Estimated by a model fitted to DFT

surrogate r²SCAN+rVV10 run on ScPdSb(100)/SnO2(100) finished: W_sep = 1.4 J m⁻²
surrogate r²SCAN+rVV10 run on Fm-3m PtSn2(111) on R-3m NaHoS2(0001) (remark: this method failed a lab check: work of separation) finished: W_sep = 0.4 J m⁻²
surrogate r²SCAN+rVV10 run on Ag(110)/Ti2N(110) finished: W_sep = 2.8 J m⁻²
surrogate r²SCAN+rVV10 run on CuAu(110)/MgO(100) (remark: this method failed a lab check: work of separation) finished: W_sep = 0.8 J m⁻²
surrogate r²SCAN+rVV10 run on P-3m1 SiTe2(01-11) on F-43m CdTe(110) (remark: this method failed a lab check: work of separation) finished: W_sep = 0.2 J m⁻²
surrogate r²SCAN+rVV10 run on Ir3Ge7(110)/Ag(111) finished: W_sep = 1.9 J m⁻²
surrogate r²SCAN+rVV10 run on P63/mmc Be(10-11) on F-43m CdS(110) (remark: this method failed a lab check: work of separation) finished: W_sep = 1.3 J m⁻²
surrogate r²SCAN+rVV10 run on Ir(111) on a Ni2B(112) substrate (remark: this method has passed no lab check, and failed one on pairs that react) finished: W_sep = 4.5 J m⁻²
surrogate r²SCAN+rVV10 run on cubic NbN(100)/SrHg(110) finished: W_sep = 1.3 J m⁻²
surrogate r²SCAN+rVV10 run on TiH2(101)/WN(0001) finished: W_sep = 4.2 J m⁻²
surrogate r²SCAN+rVV10 run on RbErS2(0001)/BAs(111)B finished: W_sep = 0.4 J m⁻²
surrogate r²SCAN+rVV10 run on Mg(0001) on Sn-ended SrSnO3(010) (orthorhombic perovskite structure) (remark: this method failed a lab check: a work of adhesion's change between two substrates) finished: W_sep = 2.5 J m⁻²
surrogate r²SCAN+rVV10 run on Ti2AlC(0001)/K2PdCl4(100) (remark: this method failed a lab check: work of separation) finished: W_sep = 2.7 J m⁻²
surrogate r²SCAN+rVV10 run on PtSi(101)/ZrTe2(0001) finished: W_sep = 0.7 J m⁻²
surrogate r²SCAN+rVV10 run on Fm-3m Ir(110) on R-3c LaCuO3(11-20) finished: W_sep = 3.2 J m⁻²
surrogate r²SCAN+rVV10 run on Fm-3m YP(100) on I4/mcm Ta2Si(101) finished: W_sep = 2.3 J m⁻²
surrogate r²SCAN+rVV10 run on FeSi(100)/Ba2ZrO4(001) finished: W_sep = 2 J m⁻²
surrogate r²SCAN+rVV10 run on BeSiN2(010)/CsCl(110) finished: W_sep = 0.5 J m⁻²
surrogate r²SCAN+rVV10 run on Ir(001) on a B-terminated MgB2(10−14) substrate (remark: this method has passed no lab check, and failed one on pairs that react) finished: W_sep = 4.2 J m⁻²
surrogate r²SCAN+rVV10 run on P21/m PbTi3O7(100) on P-3m1 Mg3Nb6O11(11-20) finished: W_sep = 2 J m⁻²
surrogate r²SCAN+rVV10 run on Zr3O(10-11)/ZrSi2(021) finished: W_sep = 3.3 J m⁻²
surrogate r²SCAN+rVV10 run on Pt(110)/Ga2Te5(100) (remark: this method failed a lab check: work of separation) finished: W_sep = 2.3 J m⁻²
surrogate r²SCAN+rVV10 run on BiAlO3(11-20)/Mg2Ge(110) finished: W_sep = 1.9 J m⁻²
surrogate r²SCAN+rVV10 run on InTe(111)/CdP2(100) (remark: this method failed a lab check: work of separation) finished: W_sep = 0.7 J m⁻²
surrogate r²SCAN+rVV10 run on CdO(100)/BaSnF6(01-12) finished: W_sep = 0.5 J m⁻²
surrogate r²SCAN+rVV10 run on ZrGe(001)/Sm2O2S(0001) (remark: this method failed a lab check: work of separation) finished: W_sep = 1.6 J m⁻²
surrogate r²SCAN+rVV10 run on NbRh3(100)/NbC(100) finished: W_sep = 3.7 J m⁻²
surrogate r²SCAN+rVV10 run on Fd-3m ScNi2(100) on P-31m Li2ZrF6(10-10) (remark: this method failed a lab check: work of separation) finished: W_sep = 1.2 J m⁻²
surrogate r²SCAN+rVV10 run on R-3m B6O(0001) on P63/mmc BN(0001) finished: W_sep = 0.5 J m⁻²
surrogate r²SCAN+rVV10 run on Au(111)/Sr2PdO3(101) (remark: this method failed a lab check: work of separation) finished: W_sep = 1 J m⁻²
surrogate r²SCAN+rVV10 run on ScSi(111)/RuO2(110) finished: W_sep = 3.6 J m⁻²
surrogate r²SCAN+rVV10 run on FePt(001)/KH(110) (remark: this method failed a lab check: work of separation) finished: W_sep = 1.2 J m⁻²